Machine-learning estimates, not calculations

Im-3m Li(110) on P4/mbm Mo3B2(100) was studied in ML-predicted r2SCAN+rVV10, where its work of separation (WoS) equals 2.59 J m⁻². P21/m ZrSe3(001) on I4/mmm Ba4Sb2O(101) was studied in ML-predicted r2SCAN+rVV10, where its work of separation (WoS) equals 0.66 J m⁻². tetragonal CuAlTe2(001) with a tetragonal ZnAl2Te4(100) overlayer was studied in ML-predicted r2SCAN+rVV10, where its work of separation (WoS) equals 1.43 J m⁻². Within ML-predicted r2SCAN+rVV10, Fd-3m YPt2(110) on Fm-3m HfB12(100) is found to have a work of separation (WoS) of 3.57 J m⁻². Within ML-predicted r2SCAN+rVV10, tetragonal Sr2ZnN2(110) with a tetragonal CuInS2(101) overlayer is found to have a work of separation (WoS) of 1.39 J m⁻². Within ML-predicted r2SCAN+rVV10, Ir(111) deposited on GaPO4(01−12) (remark: this method failed a lab check: a work of adhesion's change between two substrates) is found to have an interfacial cleavage energy of 1.03 J m⁻². cubic NdPt2(100) with a monoclinic Pd7Se2(001) overlayer was studied in ML-predicted r2SCAN+rVV10, where its work of separation (WoS) equals 3.34 J m⁻². Fm-3m BaO(100) on Pmc21 AlInN2(010) [wurtzite (10-10)] was studied in ML-predicted r2SCAN+rVV10, where its work of separation (WoS) equals 1.07 J m⁻².